Source of all values: a machine-learned model estimating the named method's output, not calculations or measurements. Some random noise has been added.

Here the interfacial work of separation (both surfaces relaxed, impurity retained by the one that binds it more strongly) for Sb (0001) on Hf-terminated HfB2 (0001) (aluminium diboride type) with aluminum at 1.43 monolayer coverage trapped beneath the film (remark: this method has passed no lab check, and failed one on pairs that react) is given by ML-predicted r2SCAN+rVV10 as 1.22 J/m2.
The entry for a layer of Ag (001) on a substrate of SrO (001) (rock salt type) with hydrogen at 10.6 atoms per nm² sandwiched between them (remark: not checked against measurements) records the ML-predicted r²SCAN work of separation (relaxed, with the impurity staying on whichever surface gives the lower energy) as about 0.9 J/m2.
Our ML-predicted HSE06 estimate of the pair binding energy (neutral defects, isolated defects minus complex) for the (Agᵢ–Hfᵢ) defect complex in C-type Y₂O₃ is about 1.1 eV.
The table lists the ML-predicted r²SCAN dopant segregation energy for a single arsenic atom replacing Si at the interface that Si (001) forms with ScB2 (remark: an idealized interface) as -0.9 eV.
For Mo-terminated Mo2B (001) (CuAl2 type) coated with Ag (111), with hydrogen at an areal density of 5.4 nm^-2 at the boundary (remark: not checked against measurements), we find the ML-predicted r²SCAN work of separation to be about 1.94 J/m2.
Property: binding energy (positive if they attract) (between neutral defects); system: the complex formed by a sulfur dopant on a nitrogen site and a gold dopant on an aluminum site in wurtzite AlN; ML-predicted HSE06 value: 4.9 eV.
For the E_bind (neutral pair from neutral constituents, positive if bound) of a C–Nb defect pair (C_B–Nbᵢ) in boron nitride (F-43m), ML-predicted HSE06 yields 2.73 eV.
Within the ML-predicted r²SCAN approximation, the interfacial dopant segregation energy for the Ni_i defect at the boundary between SiGe (110) and a film of Ti3Rh5 (remark: an idealized interface) takes the value -1.5 eV.
For substitutional tin on the Si site at the interface of SiGe (110) with an overlayer of GdSi (remark: an idealized interface), the segregation energy per dopant atom at the ML-predicted r²SCAN level of theory is -0.2 eV.
The ML-predicted HSE06 binding energy of the complex (positive = bound) for neutral pair from neutral constituents for Ag on Ga's site next to Zn on Ga's site in zinc-blende GaP (F-43m) is 0.8 eV.
ML-predicted HSE06 puts the interstitial-to-cluster binding energy for the Pt_i defect added to the AsV complex in elemental silicon (Si) (remark: all defects neutral) at 4.89 eV.
ML-predicted r²SCAN | one carbon atom in place of a host Si atom sitting between the NbAu2 film and the Si (001) surface (remark: an idealized interface) | best-site segregation energy | about -0.7 eV
